Estimates, from a fitted model

ML-estimated elastic constant C13 [GPa]:
GdCl2.55F0.45 (P63/m): 28.8
V0.05Cr0.95B2: 109
CeNi2P2: 86
Al0.33In0.67N: 105
Cu2Hf: 104
F2: 2.73
MnO6P2Sr (R-3, #148): 51
Eu2Ge2O7: 81
GdAsS4: 35.0
KGaS2: 23.0
Mn0.98Co0.008Mg0.002Ca0.01CO3: 75
LaRh5: 121
GeO3Pd: 49.2
CCu6MnO24V6: 70
Ga2S0.03O2.97: 142
Pt3Sn3Y: 97
Ge2Ru2Ti: 123
NdNi2B2Ir: 127
AgI3Ni: 13.5
Ni2Si2Tm: 113
Nb0.71Os0.29Si2: 101